A N_O center in TiSn₇O₁₆ (Immm) (growth conditions giving the lowest defect formation energy) was studied in ML-r2SCAN with HSE06 band edges (remark: further charges may be stable), where its defect formation enthalpy with the Fermi energy at midgap equals 2.8 eV.